anticotunnite Cs₂S(001) on an orthorhombic CsPbBr₃(010) substrate; ML-r²SCAN+rVV10 (remark: this method failed a lab check); ideal work of separation (W_sep) 0.6 J/m²
tetragonal CuInSe₂(110) on a tetragonal BiOBr(001) substrate; ML-r²SCAN+rVV10 (remark: this method failed a lab check); ideal work of separation (W_sep) 0.2 J/m²
cubic ZrN(100) on a cubic LaZn(111) substrate; ML-r²SCAN+rVV10 (remark: this method failed a lab check); ideal work of separation (W_sep) 1.9 J/m²
cubic BAs(111)B on a hexagonal AlN(0001)A substrate, fit 2; ML-r²SCAN+rVV10 (remark: this method failed a lab check); ideal work of separation (W_sep) 4.5 J/m²
hexagonal Ta₂AlC(0001) on a cubic TiC(100) substrate; ML-r²SCAN+rVV10 (remark: this method failed a lab check); ideal work of separation (W_sep) 4.4 J/m²
face-centered cubic Pt(110) on a hexagonal GaS(0001) substrate; ML-r²SCAN+rVV10 (remark: this method failed a lab check); ideal work of separation (W_sep) 1.0 J/m²
cubic Si(100) on a NaCl-type NdSb(100) substrate; ML-r²SCAN+rVV10 (remark: this method failed a lab check); ideal work of separation (W_sep) 1.4 J/m²
orthorhombic BiNbO₄(110) on a cubic GaAs(111)B substrate; ML-r²SCAN+rVV10 (remark: this method failed a lab check); ideal work of separation (W_sep) 0.9 J/m²
tetragonal Nb₃Si₂(100) on a cubic InP(111)A substrate, fit 2; ML-r²SCAN+rVV10 (remark: this method failed a lab check); ideal work of separation (W_sep) 2.8 J/m²
P4/mmm PdHg(101) on P63/mmc Ru(0001); ML-r²SCAN+rVV10 (remark: this method failed a lab check); ideal work of separation (W_sep) 3.3 J/m²
P42/mnm RuO2(110) on P-4m2 Si3Ge(112) [diamond structure (110)]; ML-r²SCAN+rVV10 (remark: this method failed a lab check); ideal work of separation (W_sep) 3.0 J/m²
Fm-3m HfO2(111) on Pbcn MgTe2O5(010); ML-r²SCAN+rVV10 (remark: this method failed a lab check); ideal work of separation (W_sep) 1.1 J/m²